# Surrogate-model predictions for real and hypothetical materials (not simulated directly)

When the β-Al₁.₂₅Ga₀.₇₅O₃–β-Al₁.₂₅In₀.₂₅Ga₀.₅O₃ heterointerface, coherently strained to (001)-oriented β-Al₀.₇₅Ga₁.₂₅O₃ is calculated with an ML model of a dielectric-dependent hybrid + spin-orbit coupling (remark: this method failed a lab check), the barrier height for electrons going from the first layer to the second layer is -0.51 eV.

When PbTiO3/Sr0.5Pb0.5TiO3 on NdGaO3(001) is calculated with an ML model of a dielectric-dependent hybrid + spin-orbit coupling (remark: this method failed a lab check), the barrier height for electrons going from the first layer to the second layer is 0.10 eV.

When the KTaO₃–KTa₀.₂₅Nb₀.₇₅O₃ heterointerface, coherently strained to (001)-oriented KTa₀.₂₅Nb₀.₇₅O₃ is calculated with an ML model of a dielectric-dependent hybrid + spin-orbit coupling (remark: this method failed a lab check), the barrier height for electrons going from the first layer to the second layer is -0.59 eV.

When the β-Al₀.₇₅Ga₁.₂₅O₃–β-Al₁.₂₅Ga₀.₇₅O₃ heterointerface, coherently strained to (−201)-oriented β-Ga₂O₃ is calculated with an ML model of a dielectric-dependent hybrid + spin-orbit coupling (remark: this method failed a lab check), the barrier height for electrons going from the first layer to the second layer is 0.45 eV.

When the Ba₀.₅Ca₀.₅TiO₃–Ba₀.₅Pb₀.₅SnO₃ heterointerface, coherently strained to (001)-oriented SrTiO₃ is calculated with an ML model of a dielectric-dependent hybrid + spin-orbit coupling (remark: this method failed a lab check), the barrier height for electrons going from the first layer to the second layer is -0.21 eV.

We ran an ML model of a dielectric-dependent hybrid + spin-orbit coupling on the Sr₀.₅Pb₀.₅HfO₃–La₀.₅Y₀.₅Al₀.₇₅Ga₀.₂₅O₃ heterointerface, coherently strained to (001)-oriented LaScO₃ (remark: this method failed a lab check) and found that its barrier height for electrons going from the first layer to the second layer is 1.45 eV.

When the PbHf₀.₇₅Sn₀.₂₅O₃–LaAl₀.₂₅Sc₀.₇₅O₃ heterointerface, coherently strained to (001)-oriented SrHfO₃ is calculated with an ML model of a dielectric-dependent hybrid + spin-orbit coupling (remark: this method failed a lab check), the barrier height for electrons going from the first layer to the second layer is 2.06 eV.

We ran an ML model of a dielectric-dependent hybrid + spin-orbit coupling on the β-Al₀.₅In₀.₂₅Ga₁.₂₅O₃–β-Al₀.₇₅In₀.₂₅GaO₃ heterointerface, coherently strained to (−201)-oriented β-AlGaO₃ (remark: this method failed a lab check) and found that its barrier height for electrons going from the first layer to the second layer is 0.26 eV.

When the β-Al₀.₅In₀.₅GaO₃–β-AlGaO₃ heterointerface, coherently strained to (001)-oriented β-Al₀.₂₅In₀.₂₅Ga₁.₅O₃ is calculated with an ML model of a dielectric-dependent hybrid + spin-orbit coupling (remark: this method failed a lab check), the barrier height for electrons going from the first layer to the second layer is 0.83 eV.

We ran an ML model of a dielectric-dependent hybrid + spin-orbit coupling on the β-Al₀.₇₅Ga₁.₂₅O₃–β-Al₀.₂₅In₀.₂₅Ga₁.₅O₃ heterointerface, coherently strained to (−201)-oriented β-Al₀.₂₅Ga₁.₇₅O₃ (remark: this method failed a lab check) and found that its barrier height for electrons going from the first layer to the second layer is -0.50 eV.

When the β-Al₀.₂₅Ga₁.₇₅O₃–β-Al₀.₂₅In₀.₅Ga₁.₂₅O₃ heterointerface, coherently strained to (010)-oriented β-Al₁.₂₅Ga₀.₇₅O₃ is calculated with an ML model of a dielectric-dependent hybrid + spin-orbit coupling (remark: this method failed a lab check), the barrier height for electrons going from the first layer to the second layer is -0.67 eV.

When K0.5Ag0.5NbO3/YScO3 on LaAl0.25In0.75O3(001) is calculated with an ML model of a dielectric-dependent hybrid + spin-orbit coupling (remark: this method failed a lab check), the barrier height for electrons going from the first layer to the second layer is 3.37 eV.

When β-Al0.75Ga1.25O3/β-Al0.75In0.25GaO3 on β-Al1.25Ga0.75O3(010) is calculated with an ML model of a dielectric-dependent hybrid + spin-orbit coupling (remark: this method failed a lab check), the barrier height for electrons going from the first layer to the second layer is -0.35 eV.

We ran an ML model of a dielectric-dependent hybrid + spin-orbit coupling on the β-Al₁.₅Ga₀.₅O₃–β-Al₀.₇₅Ga₁.₂₅O₃ heterointerface, coherently strained to (010)-oriented β-Ga₂O₃ (remark: this method failed a lab check) and found that its barrier height for electrons going from the first layer to the second layer is -0.69 eV.

We ran an ML model of a dielectric-dependent hybrid + spin-orbit coupling on the SrHf₀.₇₅Ti₀.₂₅O₃–CaHf₀.₂₅Sn₀.₇₅O₃ heterointerface, coherently strained to (001)-oriented LaAl₀.₅In₀.₅O₃ (remark: this method failed a lab check) and found that its barrier height for electrons going from the first layer to the second layer is 0.23 eV.

When the SrHf₀.₇₅Sn₀.₂₅O₃–BiInO₃ heterointerface, coherently strained to (001)-oriented LaScO₃ is calculated with an ML model of a dielectric-dependent hybrid + spin-orbit coupling (remark: this method failed a lab check), the barrier height for electrons going from the first layer to the second layer is -1.83 eV.

We ran an ML model of a dielectric-dependent hybrid + spin-orbit coupling on the β-Al₀.₅In₀.₅GaO₃–β-AlGaO₃ heterointerface, coherently strained to (−201)-oriented β-Al₁.₂₅In₀.₅Ga₀.₂₅O₃ (remark: this method failed a lab check) and found that its barrier height for electrons going from the first layer to the second layer is 0.64 eV.

When the Ba₀.₅Pb₀.₅Hf₀.₇₅Ge₀.₂₅O₃–PbTiO₃ heterointerface, coherently strained to (001)-oriented K₀.₅Ag₀.₅TaO₃ is calculated with an ML model of a dielectric-dependent hybrid + spin-orbit coupling (remark: this method failed a lab check), the barrier height for electrons going from the first layer to the second layer is -1.26 eV.

When the β-Ga₂O₃–β-Al₁.₂₅In₀.₅Ga₀.₂₅O₃ heterointerface, coherently strained to (010)-oriented β-Al₁.₅In₀.₂₅Ga₀.₂₅O₃ is calculated with an ML model of a dielectric-dependent hybrid + spin-orbit coupling (remark: this method failed a lab check), the barrier height for electrons going from the first layer to the second layer is 0.35 eV.

When the Sr₀.₅Pb₀.₅HfO₃–BaSnO₃ heterointerface, coherently strained to (001)-oriented LaSc₀.₂₅In₀.₇₅O₃ is calculated with an ML model of a dielectric-dependent hybrid + spin-orbit coupling (remark: this method failed a lab check), the barrier height for electrons going from the first layer to the second layer is -2.49 eV.

When CaZr0.5Ge0.5O3/LaGaO3 on Ba0.5Pb0.5TiO3(001) is calculated with an ML model of a dielectric-dependent hybrid + spin-orbit coupling (remark: this method failed a lab check), the barrier height for electrons going from the first layer to the second layer is -0.48 eV.

We ran an ML model of a dielectric-dependent hybrid + spin-orbit coupling on the β-Al₁.₂₅Ga₀.₇₅O₃–β-Al₁.₅Ga₀.₅O₃ heterointerface, coherently strained to (001)-oriented β-Ga₂O₃ (remark: this method failed a lab check) and found that its barrier height for electrons going from the first layer to the second layer is 0.16 eV.

When β-Al0.5Ga1.5O3/β-Al0.25In0.25Ga1.5O3 on β-Al1.25In0.25Ga0.5O3(001) is calculated with an ML model of a dielectric-dependent hybrid + spin-orbit coupling (remark: this method failed a lab check), the barrier height for electrons going from the first layer to the second layer is -0.42 eV.

When the KNb₀.₅Sb₀.₅O₃–KTaO₃ heterointerface, coherently strained to (001)-oriented SrTiO₃ is calculated with an ML model of a dielectric-dependent hybrid + spin-orbit coupling (remark: this method failed a lab check), the barrier height for electrons going from the first layer to the second layer is -0.81 eV.